{"formula": "cubic YbCo2In intermetallic", "sg": "Fm-3m, No. 225", "xc": "ML-r2SCAN", "transverse sound speed [km/s]": 2.23}
{"formula": "monoclinic La6Ru2Ag intermetallic", "sg": "C2/m, No. 12", "xc": "ML-r2SCAN", "transverse sound speed [km/s]": 1.40}